Rough figures, taken from calculations and perturbed at random.

In the approximate r²SCAN+rVV10 with HSE06 band edges description of a PtSSe/MoSe2 van der Waals heterostructure (remark: this method failed a lab check: barrier for holes), the barrier height for holes going from MoSe2 to PtSSe is 0.01 eV.
For a GaSe/Mo0.25W0.75Se2 van der Waals heterostructure (remark: this method failed a lab check: barrier for holes), the barrier height for holes going from Mo0.25W0.75Se2 to GaSe at the approximate r²SCAN+rVV10 with HSE06 band edges level of theory is about 1.25 eV.
What does approximate r²SCAN+rVV10 with HSE06 band edges give for the barrier height for holes going from WSe2 to MoS2 of a MoS2/WSe2 van der Waals heterostructure (remark: this method failed a lab check: barrier for holes)? 1.20 eV.
Applied to a LaOBr/BiI3 van der Waals heterostructure (remark: this method failed a lab check: barrier for holes), approximate r²SCAN+rVV10 with HSE06 band edges gives the barrier height for holes going from BiI3 to LaOBr as 1.07 eV.
When a ZnPS3/PbI2 van der Waals heterostructure (remark: this method failed a lab check: barrier for holes) is treated with approximate r²SCAN+rVV10 with HSE06 band edges, the barrier height for holes going from PbI2 to ZnPS3 is about 0.0 eV.
For reference, the approximate r²SCAN+rVV10 with HSE06 band edges barrier height for holes going from GeH to MoTe2 for MoTe2 on GeH (remark: this method failed a lab check: barrier for holes) is about 0.0 eV.
For the barrier height for holes going from MoO3 to PtS2 for a PtS2/MoO3 van der Waals heterostructure (remark: unreliable, as it has next to no gap; this method failed a lab check: barrier for holes), the approximate r²SCAN+rVV10 with HSE06 band edges value is -2.39 eV.
Using approximate r²SCAN+rVV10 with HSE06 band edges, we find that the barrier height for holes going from WSe2 to SnS2 for a SnS2/WSe2 van der Waals heterostructure (remark: this method failed a lab check: barrier for holes) is about 1.71 eV.
For a MoSeTe/MoSi2N4 van der Waals heterostructure (remark: this method failed a lab check: barrier for holes), the approximate r²SCAN+rVV10 with HSE06 band edges barrier height for holes going from MoSi2N4 to MoSeTe is about -0.64 eV.
We consider MoTeSe on CdPSe3 (remark: this method failed a lab check: barrier for holes), for which the approximate r²SCAN+rVV10 with HSE06 band edges barrier height for holes going from CdPSe3 to MoTeSe is -0.81 eV.
In approximate r²SCAN+rVV10 with HSE06 band edges, the barrier height for holes going from MoTeS to WSTe associated with a WSTe/MoTeS van der Waals heterostructure (remark: unreliable, as it has next to no gap; this method failed a lab check: barrier for holes) is -0.89 eV.
For PbI2 on HfNI (remark: this method failed a lab check: barrier for holes), the barrier height for holes going from HfNI to PbI2 at the approximate r²SCAN+rVV10 with HSE06 band edges level of theory is about 1.72 eV.
Method: approximate r²SCAN+rVV10 with HSE06 band edges; property: barrier height for holes going from MoS2 to BiOCl; structure: a BiOCl/MoS2 van der Waals heterostructure (remark: this method failed a lab check: barrier for holes); value: 1.5 eV.
For a PbI2/MgAl2Se4 van der Waals heterostructure (remark: this method failed a lab check: barrier for holes), we find the approximate r²SCAN+rVV10 with HSE06 band edges barrier height for holes going from MgAl2Se4 to PbI2 to be 1.33 eV.
For a system consisting of an InSe/PdSe2 van der Waals heterostructure (remark: this method failed a lab check: barrier for holes), the approximate r²SCAN+rVV10 with HSE06 band edges barrier height for holes going from PdSe2 to InSe is about 0.91 eV.
